Neural-network predictions for possibly hypothetical materials (not simulated directly).

According to ML-r2SCAN meta-GGA, SrCrSiAs2N2 (space group C2/c) has a predicted band-gap deformation potential dE_g/d ln V of 0.57 eV.
According to ML-r2SCAN meta-GGA, TaMnIrGa intermetallic (space group F-43m) has a predicted band-gap deformation potential dE_g/d ln V of 0.88 eV.
At the ML-r2SCAN meta-GGA level, Mg3NiRhO6 (space group P-1) shows a predicted band-gap deformation potential dE_g/d ln V of 0.83 eV.
According to ML-r2SCAN meta-GGA, silicon diarsenide (SiAs2) (space group Pnma) has a predicted band-gap deformation potential dE_g/d ln V of 2.59 eV.
According to ML-r2SCAN meta-GGA, the titanium palladium indium antimonide Ti2Pd2InSb (space group I-42d) has a predicted band-gap deformation potential dE_g/d ln V of -0.72 eV.
At the ML-r2SCAN meta-GGA level, the sodium cadmium chloride NaCdCl3 (space group R-3) shows a predicted band-gap deformation potential dE_g/d ln V of -1.67 eV.
According to ML-r2SCAN meta-GGA, Ga5AsN6 (space group Cmc21) has a predicted band-gap deformation potential dE_g/d ln V of -2.82 eV.
At the ML-r2SCAN+U level, Na3SbF6 (space group P21/c) shows a predicted band-gap deformation potential dE_g/d ln V of -0.08 eV.
At the ML-r2SCAN+U level, the copper iron nitride Cu2Fe2N7 (space group Fdd2) shows a predicted band-gap deformation potential dE_g/d ln V of 0.84 eV.
At the ML-r2SCAN+rVV10 level, the cesium copper tantalum sulfide Cs3Cu3Ta2S8 (space group C2/c) shows a predicted band-gap deformation potential dE_g/d ln V of 0.44 eV.
According to ML-r2SCAN meta-GGA, the rubidium gold germanide Rb3AuGe4 (space group Pmmn) has a predicted band-gap deformation potential dE_g/d ln V of 0.72 eV.
According to ML-r2SCAN+rVV10, AgAsS3 (space group R-3) has a predicted band-gap deformation potential dE_g/d ln V of 0.05 eV.
At the ML-r2SCAN meta-GGA level, potassium metaarsenate (KAsO3) (space group Pc) shows a predicted band-gap deformation potential dE_g/d ln V of -0.97 eV.
According to ML-r2SCAN+rVV10, NaBa3SbO6 (space group R-3c) has a predicted band-gap deformation potential dE_g/d ln V of -5.85 eV.
According to ML-r2SCAN meta-GGA, SrPF (space group C2/m) has a predicted band-gap deformation potential dE_g/d ln V of 0.87 eV.
At the ML-r2SCAN+rVV10 level, C5H9N2O8Pr (space group C2221) (remark: 4f levels left out) shows a predicted band-gap deformation potential dE_g/d ln V of 0.29 eV.
At the ML-r2SCAN+U level, the strontium yttrium chromium oxide Sr3YCr2O8 (space group P1) shows a predicted band-gap deformation potential dE_g/d ln V of 1.31 eV.
At the ML-r2SCAN meta-GGA level, ordered Mg0.25Hg0.75As4 (space group P1) shows a predicted band-gap deformation potential dE_g/d ln V of -0.59 eV.
According to ML-r2SCAN meta-GGA, Sc2CrTeO8 (space group Cmmm) has a predicted band-gap deformation potential dE_g/d ln V of -0.61 eV.
According to ML-r2SCAN+U, Na2SrZnCo2F12 (space group P21/c) has a predicted band-gap deformation potential dE_g/d ln V of 0.63 eV.
According to ML-r2SCAN+U, Y4CoGa3O12 (space group P-1) has a predicted band-gap deformation potential dE_g/d ln V of -1.77 eV.
At the ML-r2SCAN meta-GGA level, Ge9H6C5N16 (space group R32) shows a predicted band-gap deformation potential dE_g/d ln V of -0.46 eV.
According to ML-r2SCAN+rVV10, C3H10Br3MgN (space group P21/c) has a predicted band-gap deformation potential dE_g/d ln V of -2.40 eV.
According to ML-r2SCAN meta-GGA, Li2PbGeS3 (space group R3m) has a predicted band-gap deformation potential dE_g/d ln V of 1.84 eV.